junction between Al0.5625Ga0.4375As0.75P0.25 and In0.4375Al0.1875Ga0.375As0.375P0.625, coherently strained to (001)-oriented GaAs by ML-HSE06+SOC (remark: this method failed a lab check) => electron barrier from the first layer into the second -0.07 eV
junction between AlxGa1−xSb (x = 0.1875) and AlxGa1−xSb (x = 0.8125), coherently strained to (110)-oriented InP by ML-HSE06+SOC (remark: this method failed a lab check) => electron barrier from the first layer into the second -0.05 eV